# Estimates from a network trained on simulations for materials that may not exist (not simulated directly)

With ML-r²SCAN+rVV10, we obtain for Co (0001)/Al-terminated 211 MAX-structured Nb2AlC (0001) (remark: this method failed a lab check) an interfacial work of separation of 4.1 J/m2.
Calculations on Ba (110)/TiO2 (101) (anatase type) with ML-r²SCAN+rVV10 (remark: this method failed a lab check) yield an interfacial work of separation of 1.7 J/m2.
With ML-r²SCAN+rVV10, we obtain for Fe (110)/rock salt-structured CaO (001) (remark: this method failed a lab check) an interfacial work of separation of 1.1 J/m2.
With ML-r²SCAN+rVV10, we obtain for Sc (0001)/SiC (110) (zinc blende type) (remark: this method failed a lab check) an interfacial work of separation of 4.0 J/m2.
With ML-r²SCAN+rVV10, we obtain for Cr (110)/fluorite-structured CeO2 (110) (remark: this method failed a lab check) an interfacial work of separation of 2.5 J/m2.
Calculations on Pt3Sn (111)/HfO2 (−111) (baddeleyite type) with ML-r²SCAN+rVV10 (remark: this method failed a lab check) yield an interfacial work of separation of 1.1 J/m2.
With ML-r²SCAN+rVV10, we obtain for Pb (001)/M′-fergusonite-structured YTaO4 (010) (remark: this method failed a lab check) an interfacial work of separation of 0.3 J/m2.
Calculations on CuAu (101)/bixbyite-structured Sc2O3 (110) with ML-r²SCAN+rVV10 (remark: this method failed a lab check) yield an interfacial work of separation of 1.0 J/m2.
With ML-r²SCAN+rVV10, we obtain for Ba(110) on Ta2O5(111) (B-type pentoxide structure) (remark: this method failed a lab check) an interfacial work of separation of 1.7 J/m2.
Calculations on Al (111)/B-terminated CuAl2-structured Ta2B (001) with ML-r²SCAN+rVV10 (remark: this method failed a lab check) yield an interfacial work of separation of 3.2 J/m2.
Calculations on Ni (001)/rutile-structured IrO2 (110) with ML-r²SCAN+rVV10 (remark: this method failed a lab check) yield an interfacial work of separation of 3.1 J/m2.
Calculations on Ga(010) on YB2(10−11) (aluminium diboride structure) with ML-r²SCAN+rVV10 (remark: this method failed a lab check) yield an interfacial work of separation of 2.3 J/m2.
Calculations on La (001)/ζ-Fe2N-structured Mo2C (110) with ML-r²SCAN+rVV10 (remark: this method failed a lab check) yield an interfacial work of separation of 3.3 J/m2.
Calculations on Hf (0001)/rock salt-structured VN (001) with ML-r²SCAN+rVV10 (remark: this method failed a lab check) yield an interfacial work of separation of 3.3 J/m2.
Calculations on Hf (0001)/Sr-terminated orthorhombic perovskite-structured SrSnO3 (010) with ML-r²SCAN+rVV10 (remark: this method failed a lab check) yield an interfacial work of separation of 1.9 J/m2.
With ML-r²SCAN+rVV10, we obtain for AgMg (110)/rock salt-structured LiCl (001) (remark: this method failed a lab check) an interfacial work of separation of 0.3 J/m2.